# Values estimated by a neural network

[ML-DFT (r2SCAN)] Zr6Zn23P (space group Fm-3m), Zr–Zn antisite pair, charge: 0: energy to exchange two nearby atoms = 2.43 eV
[ML-r²SCAN+rVV10] CuSi2P3 (space group Cc), Cu–Si antisite pair, charge: 0: energy to exchange two nearby atoms = 1.50 eV
[ML-r²SCAN+U] NaYCoWO6 (space group P2_1), O–Y antisite pair, charge: 0: energy to exchange two nearby atoms = 8.13 eV
[ML-DFT (r2SCAN)] Ni2Sc2O5 (space group Cmcm), Ni–Sc antisite pair, charge: 0: energy to exchange two nearby atoms = 0.98 eV
[ML-DFT (r2SCAN)] Li7AlAs8 (space group P31m), Al–Li antisite pair, charge: 0: energy to exchange two nearby atoms = 0.77 eV
[ML-DFT (r2SCAN)] Cr3RuRh2 (space group P4/mmm), Rh–Cr antisite pair, charge: 0: energy to exchange two nearby atoms = 0.41 eV
[ML-DFT (r2SCAN)] Th6NpCr2Ge11 (space group Cm), Cr–Ge antisite pair, charge: 0: energy to exchange two nearby atoms = 1.42 eV
[ML-DFT (r2SCAN)] AgInTe2O8 (space group P2/c), Ag–In antisite pair, charge: 0: energy to exchange two nearby atoms = 0.90 eV
[ML-r²SCAN+rVV10] RbCd2Cl5 (space group I4/mcm), Rb and Cd on each other's sites, charge: 0: energy to exchange two nearby atoms = 1.47 eV
[ML-DFT (r2SCAN)] SrCaPd (space group Pnma), Pd–Ca antisite pair, charge: 0: energy to exchange two nearby atoms = 2.32 eV
[ML-DFT (r2SCAN)] LiSnC7 (space group R-3), C and Sn on each other's sites, charge: 0: energy to exchange two nearby atoms = 5.12 eV
[ML-DFT (r2SCAN)] LaPtGa3 (space group I4mm), Ga and Pt on each other's sites, charge: 0: energy to exchange two nearby atoms = 0.36 eV
[ML-DFT (r2SCAN)] IrSn (space group P6_3/mmc), Ir–Sn antisite pair, charge: 0: energy to exchange two nearby atoms = 3.22 eV
[ML-DFT (r2SCAN)] Fe5Si2Ge (space group I4/mcm), Ge–Si antisite pair, charge: 0: energy to exchange two nearby atoms = 0.00 eV
[ML-DFT (r2SCAN)] rhodium dioxide (RhO2) (space group Pnma), O–Rh antisite pair, charge: 0: energy to exchange two nearby atoms = 6.02 eV
[ML-r²SCAN+rVV10] C4H8N2O3 (space group P2_1/c), N–O antisite pair, charge: 0: energy to exchange two nearby atoms = 1.68 eV
[ML-DFT (r2SCAN)] Nb4CoNi (space group I422), Co and Ni on each other's sites, charge: 0: energy to exchange two nearby atoms = -0.10 eV
[ML-DFT (r2SCAN)] C18H20N4O4 (space group P1), N–H antisite pair, charge: 0: energy to exchange two nearby atoms = 0.34 eV
[ML-DFT (r2SCAN)] ordered Cd0.8Zn0.2S (space group R3m), Cd–Zn antisite pair, charge: 0: energy to exchange two nearby atoms = -0.21 eV
[ML-DFT (r2SCAN)] Y8Hf9Pd16Pt5 (space group P2_1/m), Pt–Hf antisite pair, charge: 0: energy to exchange two nearby atoms = 1.64 eV
[ML-DFT (r2SCAN)] Zr5Ga3 (space group P6_3/mcm), Ga–Zr antisite pair, charge: 0: energy to exchange two nearby atoms = 2.58 eV
[ML-DFT (r2SCAN)] Pt3Al7 (space group Im-3m), Al–Pt antisite pair, charge: 0: energy to exchange two nearby atoms = 2.43 eV
[ML-DFT (r2SCAN)] In5Ga6 (space group Immm), Ga and In on each other's sites, charge: 0: energy to exchange two nearby atoms = 0.05 eV
[ML-DFT (r2SCAN)] CaOs2B2 (space group Fddd), B–Os antisite pair, charge: 0: energy to exchange two nearby atoms = 2.86 eV